Estimated by a model fitted to DFT

ML-predicted r²SCAN+rVV10 run on IrGe (001) [Pnma] on Co3O4 (100) [Fd-3m] (remark: this method failed a lab check: work of separation) finished: ideal work of separation (W_sep) = 2.7 J/m²
ML-predicted r²SCAN+rVV10 run on P21/m TiS3(10-1) on R-3m Th3N4(0001) finished: ideal work of separation (W_sep) = 0.8 J/m²
ML-predicted r²SCAN+rVV10 run on Xe (100) [Fm-3m] on BeO (10-10) [P6_3mc] finished: ideal work of separation (W_sep) = 0.2 J/m²
ML-predicted r²SCAN+rVV10 run on Fm-3m ZrC(100) on Fd-3m Ca2Ta2O7(100) (remark: this method failed a lab check: work of separation) finished: ideal work of separation (W_sep) = 1.1 J/m²